Machine-learned estimates follow: all values approximate what the named method would give, and none is a calculation or measurement. Some random noise has been added.

Note that the ML-r2SCAN+rVV10 relaxed separation energy per unit area for an interface holding an amount of S equivalent to 1.15 ML between Ag(001) and HfC(001) (rock salt structure) (remark: this method has passed no lab check, and failed one on pairs that react) is 1.22 J/m2.
For FeB-type TiSi(210) coated with Sb(0001), with a sheet density of 8.2e14 B atoms per cm² at the boundary (remark: not checked against measurements), we find the ML-r2SCAN relaxed work of separation (cost per unit area of detaching the film, with the impurity on the more favourable face) to be about 0.9 J/m2.
If you need the work of separation after relaxation for V(110) on lithium niobate-type LiTaO3(10-10) with 1/3 ML of C trapped beneath the film (remark: this method failed a lab check: a work of adhesion's change between two substrates), ML-r2SCAN+rVV10 gives 1.6 J/m².
The relaxed separation work for Ca(111) on N-ended Ta2N(11-21) (ε-Fe2N structure) with an amount of F equivalent to 0.75 ML where the two meet (remark: this method has passed no lab check, and failed one on pairs that react), according to ML-r2SCAN+rVV10, is 1.5 J/m².
